# Values estimated by a neural network for materials that may not exist

* Hf32Ba2O66 glass: ML-r²SCAN with HSE06's shift (remark: a learned potential made the glass; this method failed a lab check) estimated Tauc optical gap 5.49 eV
* amorphous Ga17Te66S17: ML-r²SCAN with HSE06's shift (remark: a learned potential made the glass; this method failed a lab check) estimated Tauc optical gap 0.63 eV
* Mg44.5Lu4.4O51.1 glass: ML-r²SCAN with HSE06's shift (remark: a learned potential made the glass; this method failed a lab check) estimated Tauc optical gap 4.30 eV
* Si20.6Al9.4P2.4B2.4O65.1 glass: ML-r²SCAN with HSE06's shift (remark: a learned potential made the glass; this method failed a lab check) estimated Tauc optical gap 6.98 eV
* WGeTeS glass (atomic ratio W:Ge:Te:S = 17:20:5:58): ML-r²SCAN with HSE06's shift (remark: a learned potential made the glass; this method failed a lab check) estimated Tauc optical gap 1.84 eV
* Si20.8Y10La5O64.2 glass: ML-r²SCAN with HSE06's shift (remark: a learned potential made the glass; this method failed a lab check) estimated Tauc optical gap 6.44 eV
* Si–B–Ti–Al–O–N glass (24.5 at.% Si, 9.8 at.% B, 4.1 at.% Ti, 2.4 at.% Al, 26.6 at.% O and 32.6 at.% N): ML-r²SCAN with HSE06's shift (remark: a learned potential made the glass; this method failed a lab check) estimated Tauc optical gap 3.55 eV
* Hf14.2Nb10.4Zr7O68.4 glass: ML-r²SCAN with HSE06's shift (remark: a learned potential made the glass; this method failed a lab check) estimated Tauc optical gap 4.37 eV
* PTeS glass (atomic ratio P:Te:S = 12:74:14): ML-r²SCAN with HSE06's shift (remark: a learned potential made the glass; this method failed a lab check) estimated Tauc optical gap 0.55 eV
* YSbSe glass (atomic ratio Y:Sb:Se = 13:27:60): ML-r²SCAN with HSE06's shift (remark: a learned potential made the glass; this method failed a lab check) estimated Tauc optical gap 1.58 eV
* Al25.3Zn15.7Ca2.6O56.3 glass: ML-r²SCAN with HSE06's shift (remark: a learned potential made the glass; this method failed a lab check) estimated Tauc optical gap 3.93 eV
* SnGeSe glass (atomic ratio Sn:Ge:Se = 18:22:60): ML-r²SCAN with HSE06's shift (remark: a learned potential made the glass; this method failed a lab check) estimated Tauc optical gap 1.25 eV
* amorphous Sb66As11Se23: ML-r²SCAN with HSE06's shift (remark: a learned potential made the glass; this method failed a lab check) estimated Tauc optical gap 0.29 eV
* Si–Al–O–N glass (34.6 at.% Si, 2.2 at.% Al, 44.2 at.% O and 18.9 at.% N): ML-r²SCAN with HSE06's shift (remark: a learned potential made the glass; this method failed a lab check) estimated Tauc optical gap 5.58 eV
* amorphous Sb5Te77Se18: ML-r²SCAN with HSE06's shift (remark: a learned potential made the glass; this method failed a lab check) estimated Tauc optical gap 0.54 eV
* amorphous Zr37Hf36Si27 oxide: ML-r²SCAN with HSE06's shift (remark: a learned potential made the glass; this method failed a lab check) estimated Tauc optical gap 5.43 eV